Estimated by a model fitted to DFT

Fm-3m ScSb(100) on P4mm BaTiO3(100) by ML-r2SCAN+rVV10 (remark: this method failed a lab check: work of separation) => work of separation 1.58 J m⁻²
cubic GeTe(100)/CsPbF₃(100) junction by ML-r2SCAN+rVV10 => work of separation 0.31 J m⁻²
P-421c Pd4Se(110) on R-3m Bi2Te2S(0001) by ML-r2SCAN+rVV10 (remark: this method failed a lab check: work of separation) => work of separation 1.55 J m⁻²
CuAu(001)/BaO(100) junction by ML-r2SCAN+rVV10 (remark: this method failed a lab check: work of separation) => work of separation 1.28 J m⁻²
LaSn₃(100)/Ti₃Al(101̄0) junction by ML-r2SCAN+rVV10 => work of separation 2.7 J m⁻²
P4/mbm Ta3B2(100) on P21/c TaON(11-1) by ML-r2SCAN+rVV10 (remark: this method failed a lab check: work of separation) => work of separation 3.58 J m⁻²
Fm-3m Mg2Si(110) on P63/mmc LiO(11-20) by ML-r2SCAN+rVV10 => work of separation 2.34 J m⁻²
Ta₂N(101̄0)/TiAl₃(112) junction by ML-r2SCAN+rVV10 => work of separation 3.78 J m⁻²